Estimated by a model fitted to DFT

## GaN (gallium nitride), strontium–sodium defect pair (Sr(Ga)–Na(Ga))
ML-estimated DFT-HSE06 results
remark: shallow levels aren't counted
(-3/-2) thermodynamic transition level above the valence band edge: 1.92 eV

## α-aluminum oxide, lutetium–carbon defect pair (Lu(Al)–C(Al))
surrogate DFT-HSE06 results
remark: shallow levels aren't counted
(-4/-3) thermodynamic transition level below the conduction band edge: 1.47 eV

## tetragonal SrTiO3 (I4/mcm), Ga on Ti's site next to W on Sr's site
ML-DFT-HSE06 results
pair binding energy (positive means attraction) for Ga(Ti)^-1 + W(Sr)^+2 → (Ga(Ti)-W(Sr))^+1: 0.2 eV

## 2H-tungsten disulfide, vacancy–silicon defect pair (V(S)–Si(W))
estimated DFT-HSE06 results
pair binding energy (positive means attraction) for Si(W)^-1 + V(S)^0 → (Si(W)-V(S))^-1: 0.53 eV

## C (carbon) (Fd-3m), manganese–carbon defect pair (Mn(i)–C(i))
estimated DFT-HSE06 results
pair binding energy (positive means attraction) for Fermi level at the conduction band minimum: 5.38 eV

## baddeleyite (zirconium dioxide), oxygen–sulfur defect pair (O(i)–S(O))
surrogate DFT-HSE06 results
pair binding energy (positive means attraction) for neutral defects: 1.53 eV

## ordered crystalline IGZO (P2/m), manganese hopping between interstitial positions, q = 0
ML-estimated DFT-r2SCAN results
migration barrier: 0.39 eV

## BAs (F-43m), K migration by the vacancy mechanism, zinc-blende, on B's site, paired with a vacancy of B, charge +1
ML-estimated DFT-r2SCAN results
migration barrier: 3.39 eV

## HfO2 (Pca21), Sc on Hf's site next to Ta on Hf's site
ML-DFT-HSE06 results
pair binding energy (positive means attraction) for Sc(Hf)^-1 + Ta(Hf)^-5 → (Sc(Hf)-Ta(Hf))^-6: -0.54 eV

## 3C-SiC (F-43m), Y on C's site next to interstitial Be
surrogate DFT-HSE06 results
pair binding energy (positive means attraction) for neutral defects: 2.64 eV

## Si (silicon), copper–sulfur defect pair (Cu(i)–S(Si))
ML-estimated DFT-HSE06 results
pair binding energy (positive means attraction) for neutral defects: 1.14 eV

## wurtzite AlN (P63mc), Ca on Al's site next to interstitial Co
ML-predicted DFT-HSE06 results
pair binding energy (positive means attraction) for Ca(Al)^-1 + Co(i)^0 → (Ca(Al)-Co(i))^-1: 0.45 eV

## beta-Si3N4 (P63/m), In on Si's site next to Si on N's site
ML-DFT-HSE06 results
pair binding energy (positive means attraction) for Fermi level at the valence band maximum: 5.34 eV

## zincite (ZnO), defect pair of a B-for-Zn substitution and an Y-for-Zn substitution
estimated DFT-HSE06 results
pair binding energy (positive means attraction) for Fermi level at the valence band maximum: -0.21 eV

## wurtzite beryllium oxide, fluorine–germanium defect pair (F(i)–Ge(Be))
estimated DFT-HSE06 results
remark: shallow levels aren't counted
(-5/-3) thermodynamic transition level above the valence band edge: 9.06 eV

## rutile tin dioxide, manganese–carbon defect pair (Mn(i)–C(O))
ML-DFT-HSE06 results
pair binding energy (positive means attraction) for C(O)^+2 + Mn(i)^+3 → (C(O)-Mn(i))^+5: -0.65 eV

## GaAs (gallium arsenide), interstitial vanadium atom next to chlorine substituting for arsenic
surrogate DFT-HSE06 results
remark: shallow levels aren't counted
(+2/+3) thermodynamic transition level above the valence band edge: 0.35 eV

## monoclinic gallium(III) oxide, beryllium–scandium defect pair (Be(i)–Sc(Ga))
ML-estimated DFT-HSE06 results
remark: shallow levels aren't counted
(0/+2) thermodynamic transition level above the valence band edge: 4 eV